# Values estimated by a neural network for known or invented materials (not simulated directly)

Q: What does ML-r2SCAN+U give for LiSr2PuO6 [C2/c]?
A: The predicted band gap is 2.13 eV.

Task: estimate the ML-r²SCAN result for the interface between Ag3Sn and BP(001).
Answer: interfacial energy 1.04 J m⁻²

Q: What does ML-r²SCAN give for the interface between BaGe and GaN(0001)?
A: The interfacial energy is 1.36 J m⁻².

Task: estimate the ML-r2SCAN+rVV10 with HSE06 band edges result for the V_Se defect in RuMo7Se16 [P1] (remark: further charges may be stable).
Answer: charge-state transition level (-1/0) referenced to the VBM 0.68 eV

Q: What does ML-r2SCAN with hybrid band edges, after melting in r2SCAN give for monolayer MoS2 covered by amorphous La0.6Si0.4O1.7 (remark: this method failed a lab check)?
A: The electron injection barrier is 3.59 eV.

Q: What does ML-r²SCAN give for a (210) slab of Ca3Y2Sb4 [Pc]?
A: The IP is 4.11 eV.

Task: estimate the ML-HSE result for the C_Hg defect in Rb4HgF6 [R-3c] (remark: further charges may be stable).
Answer: charge-state transition level (-1/0) referenced to the VBM 4.64 eV

Q: What does ML-r2SCAN+rVV10 give for glassy (La0.69Al0.31)2O3 (remark: a learned potential made the glass)?
A: The Young modulus is 85 GPa.